ML-r2SCAN+rVV10 with HSE06 band edges gives Pm-3m KMgF3(110) covered by Fm-3m CdO(100) a valence offset (film less substrate) of 3.86 eV.

ML-r2SCAN+rVV10 with HSE06 band edges gives R-3m RbErO2(10-14) on I41/a CaWO4(112) (remark: 4f levels left out) a valence offset (film less substrate) of 1.97 eV.